compound  space group  functional  lowest plasmon energy [eV]
tetragonal La<sub>3</sub>InAg<sub>4</sub>  P4/mmm, no. 123  ML-r²SCAN  10.9
triclinic Na<sub>8</sub>Ga<sub>3</sub>SiP<sub>8</sub>Rh<sub>20</sub>  P1, no. 1  ML-r²SCAN  17.0
orthorhombic Rh<sub>11</sub>Nb  Cmmm, no. 65  ML-r²SCAN  9.0
monoclinic Sc<sub>6</sub>P<sub>2</sub>O  P2<sub>1</sub>/c, no. 14  ML-r²SCAN  15.9
tetragonal La<sub>2</sub>Al<sub>3</sub>IrGe<sub>4</sub>  P-4m2, no. 115  ML-r²SCAN  14.9
monoclinic Sm<sub>4</sub>AsTe<sub>2</sub>Se  P2/m, no. 10  ML-r²SCAN+rVV10  13.5
monoclinic La<sub>3</sub>NiPd<sub>2</sub>  P2<sub>1</sub>/m, no. 11  ML-r²SCAN  10.9
tetragonal Cu<sub>5</sub>RuO<sub>4</sub>  P4/mmm, no. 123  ML-r²SCAN  9.0